Machine-learning estimates, not calculations

The In-Mo pair (In_La–Mo_La) in A-lanthanum oxide was studied in estimated hybrid DFT (HSE06), where its E_b for (In_La-Mo_La)⁻ from In_La⁰ + Mo_La⁻ (positive = bound) equals 0.22 eV.

Within ML-estimated hybrid DFT (HSE06), the O-C pair (O_C–Cᵢ) in cubic carbon [#227] is found to have an E_b for (O_C-Cᵢ)²⁺ from O_C⁺ + Cᵢ⁺ (positive = bound) of 3.81 eV.

A vacancy of W next to interstitial F in 2H-WS2 [P63/mmc] was studied in surrogate hybrid DFT (HSE06), where its E_b for (v_W-Fᵢ)⁰ from v_W⁰ + Fᵢ⁻ + h⁺ (positive = bound) equals 0.95 eV.

Within estimated hybrid DFT (HSE06), the Li-Fe pair (Li_Ga–Feᵢ) in gallium nitride is found to have an E_b for (Li_Ga-Feᵢ)⁻ from Li_Ga²⁻ + Feᵢ⁺ (positive = bound) of 1.98 eV.